Learned estimates of DFT results for real and hypothetical materials.

With ML-r2SCAN, we obtain for largely disordered Pb3Ti/a-Al2O3, with 7 interfacial O atoms per nm² (remark: a learned potential made the glass) a W_sep (unrelaxed) of 2.6 J m⁻².